Estimates, from a fitted model

# ML-estimated band-gap energy [eV]; ML-estimated volume per atom [Å³]; ML-estimated thermal conductivity [W m⁻¹ K⁻¹]; ML-estimated nanoindentation hardness [GPa]
Er0.6Sc0.4Cl3 5.33 28.6 1.47 1.2
Ag0.8K0.2Cs2I3 3.89 45.5 0.325 0.35
Bi13Se17Br3 0.71 28.5 0.59 0.8
Hf2FeSN3 1.24 13.48 5.6 9
RuPSe0.06S0.94 1.17 14.99 16.5 13
InGa0.72La0.28Cu2Te4 1.06 28.6 1.79 2.1
Zn0.96Ca0.04Cd2Se4 1.72 25.9 1.25 1.5
Mg3Ag8Ge3Sb2Se16 1.55 24.9 0.297 1.7
CsBaCO3F 6.13 18.78 0.97 2.1
CsSbF6·Cl2O (space group Imma) 3.42 20.3 0.65 1.1
Sn0.24Ge0.76Se 0.99 24.1 0.84 1.1
Ga2GePbS6 2.50 23.0 0.98 2.8
Nd0.5Pr0.5In3S6 1.33 22.4 0.87 2.6
Sn4As2S0.1O6.9 2.31 17.32 2.61 3.8
Ba0.02Fe1.98O3 2.13 10.22 9.5 8
TaCu3S0.8Se3.2 2.38 21.9 2.56 2.9
SO 3.51 19.49 4.33 1.6
AlSb0.01P0.99 2.37 20.6 46.2 7.1
HgIn2GeSe6 1.68 27.0 0.71 2.1
YBi2S4Cl 1.41 24.0 0.74 1.4
B4N 2.92 7.24 95 38
Er2MgS4 3.25 23.9 3.19 3.3
Ca3SiO0.7Se0.3 0.87 22.8 1.28 4.6
ErAsS4 2.37 23.1 2.23 2.3